Estimated by a model fitted to DFT

Crystal; Method; Remark; Interfacial work of separation [J m-2]
HfB2(10-11)/MoSe2(0001) interface; surrogate r²SCAN+rVV10; this method failed a lab check: work of separation; 0.8
CoAl(111)/Pb(111) interface; surrogate r²SCAN+rVV10; -; 2.7
Ti2InN(0001)/ZrH2(101) interface; surrogate r²SCAN+rVV10; -; 3.2
HfTe2(0001)/SmSI(0001) interface; surrogate r²SCAN+rVV10; this method failed a lab check: work of separation; 0.2
VB2(10-12)/tetragonal GeO2(110) interface; surrogate r²SCAN+rVV10; this method failed a lab check: work of separation; 2.2
LiPd(0001)/TiSi(001) interface; surrogate r²SCAN+rVV10; -; 3.3
I41/amd Sn(101) on I-42d AgInSe2(101); surrogate r²SCAN+rVV10; this method failed a lab check: work of separation; 0.7
Cmcm NiB(010) on Fm-3m SnF3(100); surrogate r²SCAN+rVV10; this method failed a lab check: work of separation; 0.5
P4/nmm HfSiS(001) on Pm-3m TlCl(100); surrogate r²SCAN+rVV10; this method failed a lab check: work of separation; 0.2
Pnma HfSi(210) on Pm-3m TbZn(110); surrogate r²SCAN+rVV10; -; 2.4
FePd(101)/bcc W(110) interface; surrogate r²SCAN+rVV10; -; 4.6
Pm-3m YZn(100) on Pm-3m ScPt(110); surrogate r²SCAN+rVV10; -; 2.4